Formula; Symmetry; Method; Estimated band gap [eV]
C14H17N5O; P-1, No. 2; ML-r²SCAN+rVV10; 3.21
Pb3GeOS3; Pmn2_1, No. 31; ML-DFT (r2SCAN); 1.22